# Output of a DFT surrogate for possibly hypothetical materials (not simulated directly)

Crystal, Theory, Remark, εs
"amorphous silicon hafnium phosphorus oxynitride (Hf/(Si+Hf+P) = 0.3, P/(Si+Hf+P) = 0.13, N/(N+O) = 0.05)", ML-r2SCAN meta-GGA, a learned potential made the glass, 6.71
amorphous Zn46Sn36Ga18 oxide, ML-r2SCAN meta-GGA, a learned potential made the glass, 14.0
amorphous Sn75Si15In10 oxide, ML-r2SCAN meta-GGA, a learned potential made the glass, 13.2
amorphous Ga0.2Sb0.03Se0.77, ML-r2SCAN meta-GGA, a learned potential made the glass, 12.3